Approximate values: calculated results with some random noise added.

The approximate r²SCAN ΔE (main interface site → interstitial site in Si interior) for H as an interstitial at the interface of Si0.75Ge0.25 on Si(110) (1.19×10¹⁴ per cm²) (remark: the alloy is an ordered stand-in) is 0.00 eV.
Approximate r²SCAN energy change on moving the impurity from the main interface site to a substitutional site in the second atomic layer of Si for substitutional Te on Ge or Si sites at the Si0.75Ge0.25/Si(001) interface (2D concentration of 1.69×10¹⁴ atoms per cm²) (remark: the alloy is an ordered stand-in): about 0.03 eV.
[approximate r²SCAN] The site energy when replacing nitrogen in the second atomic layer of GaN, with the main interface site taken as zero for Se in place of N at the interface of In0.25Ga0.75N on GaN(0001) (2.85×10¹⁴ per cm²) is about 0.28 eV.
Using approximate HSE06, we find that the energy of an interstitial in Al0.5Ga0.5As away from the interface, relative to the main interface site for F as an interstitial at the interface of Al0.5Ga0.5As on GaAs(001) (1.56×10¹⁴ per cm²) is about 0.1 eV.
This section concerns B in place of Ge or Si at the interface of Si0.5Ge0.5 on Si(110) (1.19×10¹⁴ per cm²) (remark: the alloy is an ordered stand-in), whose site energy when replacing germanium in the second atomic layer of Si0.5Ge0.5, with the main interface site taken as zero in approximate HSE06 is 0.03 eV.
Approximate r²SCAN energy of an interstitial in GaAs away from the interface, relative to the main interface site for an interstitial chlorine atom at the interface of Al0.5Ga0.5As grown on (001)-oriented GaAs (2D concentration of 1.56×10¹⁴ atoms per cm²): about 0.22 eV.
Method: approximate HSE06; property: E_rel (As site, AlAs interior, main interface site = 0); structure: P_As at the AlAs/GaAs(001) interface (2D concentration of 1.56×10¹⁴ atoms per cm²); value: about -0.05 eV.
Entry for H as an interstitial at the interface of In0.25Ga0.75As on GaAs(001) (1.56×10¹⁴ per cm²): approximate r²SCAN ΔE (interface interstitial minus main interface site) = about 0.01 eV.
For reference, the approximate r²SCAN energy change on moving the impurity from the main interface site to a substitutional site in the second atomic layer of Si for substitutional Se on Ge or Si sites at the Si0.75Ge0.25/Si(001) interface (2D concentration of 1.69×10¹⁴ atoms per cm²) (remark: the alloy is an ordered stand-in) is 0.05 eV.
Property: energy of an interstitial in Si0.5Ge0.5 away from the interface, relative to the main interface site; system: Li as an interstitial at the interface of Si0.5Ge0.5 on Si(111) (1.95×10¹⁴ per cm²) (remark: the alloy is an ordered stand-in); approximate r²SCAN value: -0.01 eV.
What does approximate r²SCAN give for the ΔE vs. main interface site (In site, In0.5Ga0.5P atomic layer 4) of Mn in place of Al, Ga or In at the interface of In0.5Al0.5P on In0.5Ga0.5P(001) (1.55×10¹⁴ per cm²)? about 0.1 eV.
We report the approximate r²SCAN E(P site, 1st atomic layer of In0.5Ga0.5P) − E(main interface site) for Te_P at the In0.5Al0.5P/In0.5Ga0.5P(001) interface (2D concentration of 1.55×10¹⁴ atoms per cm²) as 0.1 eV.
According to approximate HSE06, the substitutional impurity energy in the bulk of the silicon, referenced to the principal interfacial site for substitutional Be on Ge or Si sites at the Si0.5Ge0.5/Si(111) interface (2D concentration of 1.95×10¹⁴ atoms per cm²) (remark: the alloy is an ordered stand-in) equals 0.70 eV.
Within approximate r²SCAN, the E_rel (Ga site, GaAs interior, main interface site = 0) for Mg in place of Al or Ga at the interface of Al0.25Ga0.75As on GaAs(001) (1.56×10¹⁴ per cm²) comes to about -0.04 eV.
